Surrogate-model predictions

Formula; Functional; Remark; Result
orthorhombic Pt3Ge2(101)/cubic SrO(100) interface; ML-predicted r2SCAN+rVV10; this method failed a lab check: work of separation; separation work 1.1 J/m²
hexagonal PtSn(10-11)/cubic YSe(100) interface; ML-predicted r2SCAN+rVV10; -; separation work 2.1 J/m²
Sn(100) deposited on Ru-terminated caesium chloride-structured RuSi(111); ML-predicted r2SCAN+rVV10; this method has passed no lab check, and failed one on pairs that react; ideal work of separation (W_sep) 2.6 J/m²
Rh(111) deposited on Al-terminated 211 MAX-structured Ti2AlN(0001); ML-predicted r2SCAN+rVV10; this method has passed no lab check, and failed one on pairs that react; ideal work of separation (W_sep) 4.9 J/m²
cubic Laves phase ZrW2(110)/orthorhombic Ni3B(011) interface; ML-predicted r2SCAN+rVV10; -; separation work 6.4 J/m²
tetragonal PbTiO3(100)/stannite-type Cu2CdSnTe4(001) interface; ML-predicted r2SCAN+rVV10; -; separation work 0.6 J/m²
Pm-3m Ti3AlC(100) on P63/mmc LaSeF(10-14); ML-predicted r2SCAN+rVV10; this method failed a lab check: work of separation; separation work 1.7 J/m²
hexagonal Zr3Al3C5(0001)/cubic Rb2PtCl6(111) interface; ML-predicted r2SCAN+rVV10; this method failed a lab check: work of separation; separation work 1.6 J/m²
tetragonal Sn(100)/t-ZrO2(100) interface; ML-predicted r2SCAN+rVV10; this method failed a lab check: work of separation; separation work 0.6 J/m²
cubic YSe(100)/monoclinic TiO(201) interface; ML-predicted r2SCAN+rVV10; -; separation work 1.8 J/m²
face-centered cubic Ac(100)/tetragonal BiOCl(001) interface; ML-predicted r2SCAN+rVV10; this method failed a lab check: work of separation; separation work 0.9 J/m²
pyrite-type PdSb2(111)/rhombohedral ZrCl2(0001) interface; ML-predicted r2SCAN+rVV10; this method failed a lab check: work of separation; separation work 0.3 J/m²